Task: estimate the ML-r2SCAN+rVV10 result for amorphous Al48Co29Ga23 oxynitride with 32% N (remark: a learned potential made the glass).
Answer: Young's modulus 146 GPa